Machine-learning estimates, not calculations

According to ML-HSE06, Be on Si's site next to Ti on Si's site in 3C-SiC in F-43m has an association energy for (Be$_{\mathrm{Si}}$-Ti$_{\mathrm{Si}}$)[-] from Be$_{\mathrm{Si}}$[-] + Ti$_{\mathrm{Si}}$[0] (positive = bound) of 0.1 eV.

At the estimated HSE06 level, an interstitial carbon atom paired with tellurium on the oxygen site in ferroelectric orthorhombic hafnium(IV) oxide shows an association energy for (Te$_{\mathrm{O}}$-C$_{\mathrm{i}}$)[0] from Te$_{\mathrm{O}}$[0] + C$_{\mathrm{i}}$[0] (positive = bound) of 0.83 eV.

According to ML-HSE06, iron on the aluminum site paired with carbon on the oxygen site in α-aluminum(III) oxide has an association energy for (C$_{\mathrm{O}}$-Fe$_{\mathrm{Al}}$)[0] from C$_{\mathrm{O}}$[0] + Fe$_{\mathrm{Al}}$[0] (positive = bound) of 1.19 eV.

According to ML-predicted HSE06, Mn on Al's site next to O on N's site in wurtzite AlN in P63mc has an association energy for (Mn$_{\mathrm{Al}}$-O$_{\mathrm{N}}$)[2-] from Mn$_{\mathrm{Al}}$[-] + O$_{\mathrm{N}}$[-] (positive = bound) of 0.43 eV.